Estimates, from a fitted model

# ML-estimated forbidden gap [electron volts]; ML-estimated volume per atom [Å³]; ML-estimated zero-frequency dielectric constant
cadmium indium sulfide Cd0.83In0.17S, 2.45 25 9
barium ytterbium magnesium oxide BaYb2MgO5, 3.90 13.6 18
Rb2Na3In3Cl2O12, 4.58 15.8 7.7
Ge0.2Te0.17Pb0.83O0.8, 1.46 22 36
gadolinium scandium sulfide Gd3ScS6, 1.71 22 21
Cs2.95Rb0.05Nb9Te4O32, 3.33 15.5 51
As0.5P1.5Te3 (R-3m, no. 166), 0.86 28 90
cobalt zirconium oxide Co0.98Zr0.02O, 2.94 9.7 16
LaNaIn4Bi2S11, 1.48 23 36
BeBr1.94Cl0.06, 6.58 27 4.4
In0.92Al0.08N, 1.22 15.0 12
P21/c CsEuAsSe3, 1.52 33 10
CaTa0.2Sb1.8O6, 3.93 13.2 11
rubidium silver indium selenide RbAgInSe3, 1.73 30 10
Cr0.15In2.85AgSb2S2, 0.52 28 15
Nd2MnSiO6, 3.54 11.8 18
BAs0.1Sb0.9, 1.42 17.4 11
BaRbPO4, 7.12 16.3 10
lanthanum scandium hydride La0.23Sc0.77H3 (Fm-3m, no. 225), 2.04 8.8 23
Sb2Se0.3S2.7, 1.52 25 80
RbTbTiCo3S7, 0.74 20 15
PbWO2Br, 1.51 18.3 23
Sr5Ni4As4SeO6, 0.50 17.5 17
Pb0.8Sn0.05S0.95Te0.2, 1.00 27 90
Ba2MnO1.3Cl2.7, 3.45 23 12
copper gadolinium lanthanum oxide CuGd0.06La1.94O6, 1.39 13.0 20
CuO0.952Se0.9N0.952Br0.1, 2.25 16.9 7.2
cadmium zinc arsenide Cd0.2Zn0.8As, 0.80 20 22
Si0.9Te0.1S2, 2.95 25 6.9
RbEuCr6AgS11, 0.99 19.4 13
AgIn0.77Ga0.23S1.88Au0.12, 1.93 23 10
K6Mn7Ge6O22, 3.30 15.3 8